| Compound | Space group | Functional | Lowest plasmon energy [eV] |
|---|---|---|---|
| Ta2W3Zn | P4/nmm | ML-r2SCAN meta-GGA | 21.7 |
| SrMg3Si9 | C2/m | ML-r2SCAN meta-GGA | 15.1 |
| Ti3Fe10Ag2Ge5 | Pmm2 | ML-r2SCAN meta-GGA | 18.0 |
| CrRhPd6 | Fddd | ML-r2SCAN meta-GGA | 8.0 |
| La2Rb4Al5 | Fmmm | ML-r2SCAN meta-GGA | 8.9 |
| CaTi5 | Immm | ML-r2SCAN meta-GGA | 10.9 |
| La2IrNi3K2 | P3m1 | ML-r2SCAN meta-GGA | 8.3 |
| MgY2Ga2 | P4/mbm | ML-r2SCAN meta-GGA | 13.5 |
| Hf2TiNbPd2Rh2 | P21/m | ML-r2SCAN meta-GGA | 12.0 |
| SmCd5 | P6/mmm | ML-r2SCAN meta-GGA | 10.0 |
| MgCu8Al3 | P3m1 | ML-r2SCAN meta-GGA | 14.7 |
| Y3CoGa3Ge2 | P-62m | ML-r2SCAN meta-GGA | 15.0 |
| Mg3GaN | Cmcm | ML-r2SCAN meta-GGA | 13.3 |
| MnCoP2 | Pmn21 | ML-r2SCAN meta-GGA | 22.1 |
| Mg6In5P | I4mm | ML-r2SCAN meta-GGA | 12.0 |
| ScIr5C6 | C2/m | ML-r2SCAN meta-GGA | 16.9 |
| Ca2Mg6In3 | P-62m | ML-r2SCAN meta-GGA | 10.8 |
| Ga2Pt4FeZn3 | P-4m2 | ML-r2SCAN meta-GGA | 15.5 |
| Zr15Mn4Ge3Rh2 | R3 | ML-r2SCAN meta-GGA | 16.7 |
| TiIr3 | Pm-3m | ML-r2SCAN meta-GGA | 13.0 |
| Ba2ZnGa3Sn4 | P-4m2 | ML-r2SCAN meta-GGA | 11.6 |
| BaNiAl2 | R-3m | ML-r2SCAN meta-GGA | 11.0 |
| MgZr2Co10B4Pt2 | P4/mmm | ML-r2SCAN meta-GGA | 17.3 |
| La2Ga4AuSn3 | P-4m2 | ML-r2SCAN meta-GGA | 12.9 |